LuBO$_3$ (P2$_1$/c, #14); ML-HSE06 with spin-orbit coupling where it matters, over all directions; average electron effective mass 0.86 m₀
MoAuAl$_2$(211) (P4/mmm, #123); ML-r2SCAN; work function φ 4.47 eV
Cu2CdGeTe2S2 (C2), Sn on Cu's site; ML-DD-RSH-CAM (remark: further charges may be stable); donor level (0/1+) above E$_v$ 1.31 eV
amorphous Sb17S63Te20; an ML model of a learned potential; dens. 3.88 g/cm3
PbHfO$_3$/La$_{0.5}$Y$_{0.5}$ScO$_3$, pseudomorphic on La$_{0.5}$Y$_{0.5}$ScO$_3$(001); an ML model of a dielectric-dependent hybrid + SOC (remark: this method failed a lab check); valence band offset of PbHfO$_3$ with respect to La$_{0.5}$Y$_{0.5}$ScO$_3$ 0.79 eV
amorphous Si$_{0.91}$C$_{0.09}$:H (33 at.% H, mass density 2.213 g cm⁻³); ML-r²SCAN+rVV10 (remark: a learned potential made the glass); formation energy per atom 0.20 eV per atom
Sc$_2$Pt$_6$B(0001) (R-3m, #166); ML-r2SCAN; work function φ 5.10 eV
amorphous silicon aluminum yttrium boron oxide (Si$_{0.44}$Al$_{0.27}$Y$_{0.22}$B$_{0.07}$O$_{1.72}$); ML-r²SCAN+rVV10 (remark: a learned potential made the glass); Young's modulus 87 GPa
VMoRu$_3$Si (C2, #5); ML-r2SCAN; rigidity modulus 121 GPa
Os(0001) on SrMoO4(001) (scheelite structure); ML-r²SCAN+rVV10 with HSE06 band edges; Schottky barrier height for electrons 1.17 eV
ordered In$_{0.5}$Al$_{0.5}$P (I-42d, #122), Mg-on-Al substitution; ML-r²SCAN with HSE06 band edges (remark: further charges may be stable); acceptor level (1−/0) above E$_v$ 0.07 eV
SnSb$_4$As$_3$ (Pm, #6); ML-r2SCAN; average linear thermal expansion coefficient at 300 K 13.5 ppm/°C
Mg$_6$Fe$_5$Si$_2$Ge$_2$ (P-62m, #189); ML-r2SCAN; average linear thermal expansion coefficient at 300 K 14.2 ppm/°C
Cd$_3$P$_2$Se$_8$ (P2$_1$/c, #14), Si-on-Se substitution; ML-r²SCAN+rVV10 with HSE06 band edges (remark: further charges may be stable); donor level (0/1+) above E$_v$ 0.80 eV
cubic dirhodium phosphide (111) contact on cubic potassium hexachloroplatinate (111); ML-r²SCAN+rVV10 with HSE06 band edges (remark: this method failed a lab check); Schottky barrier height for electrons 0.48 eV
amorphous LaSiHfON (14.6 at.% La, 11.6 at.% Si, 11.3 at.% Hf, 51.8 at.% O and 10.6 at.% N); ML-r²SCAN+rVV10 (remark: a learned potential made the glass); dens. 6.27 g/cm3